Estimates, from a fitted model

ML-estimated thermal conductivity [W m⁻¹ K⁻¹]:
LuAgW2O8: 1.93
Te2GeCu: 3.81
Li2BiScF8: 1.35
LaO2S: 3.43
AgTl2I2.88Cl0.12: 0.196
AlAs0.06Sb0.94: 23.9
K2AsAu2F13: 0.83
BeGeAs2: 37.1
Zn0.6Eu0.4O: 3.62
Zn0.84Be0.04Mg0.1176Hg0.0024Se: 3.24
Nb5Te2: 16.2
ZrPPb: 12.5
Sc2SiSe: 18.9
CoPtO: 38.4
GdTlGeS4: 0.81
Cd0.05Zn0.95SiAs2: 9.2